{"formula": "NiSi (111)/LaCuO₂ (112̄0) interface, coincidence cell 2", "xc": "ML-r²SCAN+rVV10", "remark": "this method failed a lab check", "work of separation [J/m²]": 1.73}
{"formula": "Au (100)/Bi₂Te₂Se (0001) interface", "xc": "ML-r²SCAN+rVV10", "remark": "this method failed a lab check", "work of separation [J/m²]": 0.81}
{"formula": "Na (110)/trigonal GeO₂ (101̄0) interface", "xc": "ML-r²SCAN+rVV10", "remark": "this method failed a lab check", "work of separation [J/m²]": 2.35}
{"formula": "OsP₂ (101)/Cu₂ZnSnS₄ (100) interface", "xc": "ML-r²SCAN+rVV10", "remark": "this method failed a lab check", "work of separation [J/m²]": 1.69}
{"formula": "Ti₂N (110)/SrMg₂N₂ (0001) interface", "xc": "ML-r²SCAN+rVV10", "remark": "this method failed a lab check", "work of separation [J/m²]": 2.58}
{"formula": "RbI (100)/CuSe₂ (101) interface", "xc": "ML-r²SCAN+rVV10", "remark": "this method failed a lab check", "work of separation [J/m²]": 0.27}
{"formula": "orthorhombic SrZrO₃ (010)/FeGaN₂ (010) [Pmc2₁] [wurtzite (10-10)] interface", "xc": "ML-r²SCAN+rVV10", "remark": "this method failed a lab check", "work of separation [J/m²]": 1.96}
{"formula": "I-42d ZnSnSb2(110) on Pbam Pb3O4(100)", "xc": "ML-r²SCAN+rVV10", "remark": "this method failed a lab check", "work of separation [J/m²]": 0.92}
{"formula": "VTc (110)/rhombohedral MoS₂ (0001) interface", "xc": "ML-r²SCAN+rVV10", "remark": "this method failed a lab check", "work of separation [J/m²]": 1.80}
{"formula": "R-3m PdCoO2(01-12) on P6/mmm NdGa2(10-11)", "xc": "ML-r²SCAN+rVV10", "remark": "this method failed a lab check", "work of separation [J/m²]": 2.23}
{"formula": "β-Co (100)/Si (100) interface", "xc": "ML-r²SCAN+rVV10", "remark": "this method failed a lab check", "work of separation [J/m²]": 3.60}
{"formula": "MoGe₂ (100)/ScAlN₂ (010) [wurtzite (10-10)] interface", "xc": "ML-r²SCAN+rVV10", "remark": "this method failed a lab check", "work of separation [J/m²]": 2.14}
{"formula": "monoclinic MoO₂ (101̄)/Ba₃In₂O₆ (001) interface", "xc": "ML-r²SCAN+rVV10", "remark": "this method failed a lab check", "work of separation [J/m²]": 0.85}
{"formula": "Mo₂B (001)/AgAlTe₂ (110) interface", "xc": "ML-r²SCAN+rVV10", "remark": "this method failed a lab check", "work of separation [J/m²]": 2.31}
{"formula": "Li (110)/BaF₂ (111) interface", "xc": "ML-r²SCAN+rVV10", "remark": "this method failed a lab check", "work of separation [J/m²]": 0.51}
{"formula": "NbAs (001)/InTe (100) interface", "xc": "ML-r²SCAN+rVV10", "remark": "this method failed a lab check", "work of separation [J/m²]": 2.61}
{"formula": "BaO (100)/SrTa₂O₆ (100) interface", "xc": "ML-r²SCAN+rVV10", "remark": "this method failed a lab check", "work of separation [J/m²]": 0.76}
{"formula": "Cu₂WS₄ (001)/GaP (110) interface", "xc": "ML-r²SCAN+rVV10", "remark": "this method failed a lab check", "work of separation [J/m²]": 0.25}
{"formula": "LuNiSb (110)/PbI₂ (0001) [4H polytype] interface", "xc": "ML-r²SCAN+rVV10", "remark": "this method failed a lab check", "work of separation [J/m²]": 0.57}
{"formula": "YNbO₄ (221̄)/MoSe₂ (0001) interface", "xc": "ML-r²SCAN+rVV10", "remark": "this method failed a lab check", "work of separation [J/m²]": 0.43}
{"formula": "Li (100)/Ba₄Sb₂O (001) interface", "xc": "ML-r²SCAN+rVV10", "remark": "this method failed a lab check", "work of separation [J/m²]": 0.54}
{"formula": "KBr (100)/La₂Zr₂O₇ (110) interface", "xc": "ML-r²SCAN+rVV10", "remark": "this method failed a lab check", "work of separation [J/m²]": 0.36}
{"formula": "Cmcm CaSO4(001) on Fm-3m TaAs(100)", "xc": "ML-r²SCAN+rVV10", "remark": "this method failed a lab check", "work of separation [J/m²]": 0.45}
{"formula": "Pd₃P₂S₈ (0001)/SiC (111)B [F4̄3m] interface", "xc": "ML-r²SCAN+rVV10", "remark": "this method failed a lab check", "work of separation [J/m²]": 0.79}